Estimates from a network trained on simulations for real and hypothetical materials:

ML-r²SCAN gives In7 Pd2 Sr4 Ti12 Zr3 (R3̄m, rhombohedral) an energy of the lowest-lying plasmon of 13.0 eV.
ML-r2SCAN+rVV10 and r2SCAN gives Br6 Cs1 Mg1 Sc1 (P312, trigonal) a max. energy harvesting FoM of 0.01 GPa.